Q: What does ML-r²SCAN+rVV10 give for Cl6 Fr1 Ta1 (C2/c, monoclinic)?
A: The m_h* is 6.7 m₀.

Q: What does ML-r²SCAN+rVV10 give for As6 Ge2 In1 Pt1 Sn1 (P63/mmc, hexagonal)?
A: The predicted bandgap is 0.00 eV.

Q: What does ML-r²SCAN+rVV10 give for amorphous Ti0.48La0.32Si0.2O0.736N0.736 (remark: a learned potential made the glass)?
A: The formation energy per atom is -2.48 eV/atom.

Q: What does ML-r²SCAN+rVV10 give for Ba1 Rb1 Se3 Y1 (C2/m, monoclinic)?
A: The m_h* is 1.03 m₀.

Task: estimate the ML-r²SCAN+rVV10 result for Br2 Cl1 H1 Rb4 (P2/m, monoclinic).
Answer: m_e* 0.73 m₀

Q: What does ML-r²SCAN give for the (0001) surface of ordered Hf0.75Ti0.25Fe2 (R3m, rhombohedral)?
A: The energy of hydrogen adsorption with the regularized-restored SCAN (r²SCAN) functional is -0.86 eV.

Task: estimate the ML-HSE result for a V_Au center in Au1 Ba1 La1 S2 Se1 (Cmcm, orthorhombic) (remark: further charges may be stable).
Answer: (0/1-) acceptor level above the valence band 0.08 eV

Q: What does ML-r²SCAN give for the (11-21) surface of O1 Sn1 Sr3 (P63/mmc, hexagonal)?
A: The surface energy is 0.77 J m-2.

Task: estimate the ML-r²SCAN with HSE06 band edges result for Yb on top of c-BN (001) (remark: this method failed a lab check).
Answer: Schottky barrier height for electrons 3.42 eV

Task: estimate the ML model of a dielectric-dependent hybrid + spin-orbit coupling result for the LaScxIn1−xO3 (x = 0.75)/KTaxNb1−xO3 (x = 0.75) heterojunction, pseudomorphic on Ba0.5Pb0.5Zr0.5Ge0.5O3(001) (remark: this method failed a lab check).
Answer: CBM of the second layer relative to the first layer -3.01 eV

Q: What does ML-r²SCAN+rVV10 with HSE06 band edges give for the Pt3Sn (111)/1L-arsenene junction (remark: this method failed a lab check)?
A: The Schottky barrier height for electrons is 0.74 eV.

Task: estimate the ML-r²SCAN result for amorphous Si0.88Ca0.12O0.513N0.912 (remark: a learned potential made the glass).
Answer: static relative permittivity ε_r 8.2